Surrogate-model predictions

According to ML-predicted r2SCAN+rVV10, molybdenum dioxide (010) (P21/c) grown on SmRh (111) (Pm-3m) has a work of interfacial separation of 2.59 J/m².
At the ML-predicted r2SCAN+rVV10 level, P-62m Pd2Si(10-10) on Pbam Y4C5(010) shows a work of interfacial separation of 3.24 J/m².
At the ML-predicted r2SCAN+rVV10 level, Fm-3m Rh(111) on P3121 BiPO4(0001) (remark: this method failed a lab check: work of separation) shows a work of interfacial separation of 1.08 J/m².
According to ML-predicted r2SCAN+rVV10, magnesium oxide (100) (Fm-3m) grown on potassium telluride (111) (Fm-3m) has a work of interfacial separation of 0.28 J/m².
According to ML-predicted r2SCAN+rVV10, YCo5 (11-21) (P6/mmm) grown on iridium (111) (Fm-3m) has a work of interfacial separation of 4.71 J/m².
At the ML-predicted r2SCAN+rVV10 level, barium hydride iodide (001) (P4/nmm) grown on germanium dioxide (10-11) (P3121) shows a work of interfacial separation of 0.4 J/m².
At the ML-predicted r2SCAN+rVV10 level, P63/mmc Dy(0001) on R-3 Y6WO12(10-11) (remark: this method failed a lab check: work of separation) shows a work of interfacial separation of 2.61 J/m².
At the ML-predicted r2SCAN+rVV10 level, AuSn (0001) (P63/mmc) grown on LuMg (100) (Pm-3m) shows a work of interfacial separation of 3.87 J/m².
At the ML-predicted r2SCAN+rVV10 level, tungsten carbide (10-10) (P-6m2) grown on niobium diarsenide (20-1) (C2/m) shows a work of interfacial separation of 2.45 J/m².
At the ML-predicted r2SCAN+rVV10 level, Pm-3m VIr3(110) on Im-3m Na(100) shows a work of interfacial separation of 2 J/m².
According to ML-predicted r2SCAN+rVV10, RbYS2 (10-14) (R-3m) grown on InGaAs2 (100) (P-4m2) [zincblende (110)] has a work of interfacial separation of 0.53 J/m².
At the ML-predicted r2SCAN+rVV10 level, P6/mmm LaGa2(10-11) on C2/m Ni3Sn4(001) shows a work of interfacial separation of 1.86 J/m².
According to ML-predicted r2SCAN+rVV10, Hf5Si3 (0001) (P63/mcm) grown on TiW (111) (Fd-3m) [bcc (111)] has a work of interfacial separation of 5.15 J/m².
According to ML-predicted r2SCAN+rVV10, strontium (001) deposited on zinc tungstate (010) (remark: this method failed a lab check: a work of adhesion's change between two substrates) has a work of separation (WoS) of 1.36 J/m².
At the ML-predicted r2SCAN+rVV10 level, palladium (110) (Fm-3m) grown on calcium titanate (001) (Pnma) (remark: this method failed a lab check: work of separation) shows a work of interfacial separation of 1.39 J/m².
At the ML-predicted r2SCAN+rVV10 level, Zn2PN3 (100) (Cmc21) grown on germanium dioxide (10-10) (P3121) shows a work of interfacial separation of 2.35 J/m².